Predictions of a model fitted to DFT for possibly hypothetical materials (not simulated directly).

Calculations on YPt2 on a GaAs(110) substrate with ML-r2SCAN with HSE06 band edges (remark: this method failed a lab check) yield an n-type SBH of 0.6 eV.

With ML-r2SCAN meta-GGA, we obtain for the (201) facet of cubic MgV3O4 (Pm-3m) a γ_surf of 1.7 J/m^2.

Calculations on YRu2S20 (Fd-3m) with ML-r2SCAN meta-GGA yield a shear modulus of 19 GPa.

With ML-r2SCAN meta-GGA, we obtain for the (0001) facet of hexagonal Nb5O3 (P6_3/mcm) a vacuum work function of 4.3 eV.

Calculations on Ir(111) on LiYF4(101) (scheelite structure) with ML-r2SCAN+rVV10 with HSE06 band edges yield an n-type SBH of 5.0 eV.

Calculations on orthorhombic CoGa3Si2O10 (P2_12_12) with ML-r2SCAN meta-GGA yield a bulk modulus K of 171 GPa.

Calculations on Ti7Ta8NiCo16 (P-1) with ML-r2SCAN meta-GGA yield a bulk modulus K of 201 GPa.

With ML-r2SCAN+rVV10, we obtain for C2/m BiS2(10-1) on R-3 YI3(0001) (remark: this method failed a lab check) an ideal work of separation (W_sep) of 0.2 J/m^2.

Calculations on the Ga0.4375Al0.5625Sb/In0.1875Al0.75Ga0.0625As heterojunction, (001) orientation, at the in-plane lattice constant of Al0.5625Ga0.4375Sb with ML-HSE06 + SOC (remark: this method failed a lab check) yield a barrier height for electrons going from Al0.5625Ga0.4375Sb to In0.1875Al0.75Ga0.0625As of -0.5 eV.

Calculations on monoclinic MgFe2CoC (C2/m) with ML-r2SCAN meta-GGA yield an orientation-averaged linear expansion coefficient α(300 K) of 10 ppm/K.

With ML-r2SCAN meta-GGA, we obtain for the (131) surface of PdAlO4 (Cmmm) a γ_surf of 1.3 J/m^2.

With ML-r2SCAN with hybrid band edges, we obtain for a-Zr0.9Co0.1O1.95 deposited on InSb (remark: a learned potential made the glass; this method failed a lab check) a barrier height for electrons going from InSb to Zr0.9Co0.1O1.95 of 2.6 eV.

With ML-r2SCAN with HSE06 band edges, we obtain for a Ta-on-Ti substitution (Ta_Ti) in orthorhombic TiO2 (titania) (Pbca) (at the chemical potential limit most favorable to the defect) (remark: further charges may be stable) an E_form (EF at midgap) of -1.4 eV.

With ML-r2SCAN+rVV10, we obtain for orthorhombic Ga2Al4O8(O2) (Pnnm) a me* of 1.1 m0.

With ML-HSE06 hybrid DFT, we obtain for N on S's site in Cu2BeSiS4 (I-42m) (remark: further charges may be stable) an E(0/-) - E_VBM of 0.6 eV.

Calculations on TeO2(110) covered by WC(11-20) with ML-r2SCAN+rVV10 (remark: this method failed a lab check) yield an ideal work of separation (W_sep) of 2.5 J/m^2.